Crystal & Space group & Method & Total (electronic + ionic) dielectric constant \\
\hline
bismuth(III) chloride & P-31m & ML-r2SCAN and r2SCAN+rVV10 & 12.0 \\
Ba2Ra4Ca2Pb4S21 & P21/c & ML-r²SCAN & 16.4 \\